Surrogate-model predictions

Q: What does ML-estimated hybrid DFT (HSE06) give for Lu on Hf's site next to Ti on Hf's site in HfO2 (space group Pca21)?
A: The E_bind (positive if bound) for Fermi level at the host's own trapped hole's level is 0.05 eV.

Task: estimate the estimated hybrid DFT (HSE06) result for the iron–gallium complex (Fe(Ga)–Gaᵢ) in GaN.
Answer: E_bind (positive if bound) for neutral defects 2.39 eV

Q: What does ML-hybrid DFT (HSE06) give for the arsenic–magnesium complex (AsSi–MgSi) in 4H-SiC (space group P6₃mc, no. 186)?
A: The E_bind (positive if bound) for Fermi level at the conduction band minimum is 0.9 eV.

Task: estimate the surrogate hybrid DFT (HSE06) result for the chlorine–germanium complex (ClO–GeAl) in alpha-Al₂O₃.
Answer: E_bind (positive if bound) for Fermi level at the valence band maximum -0.36 eV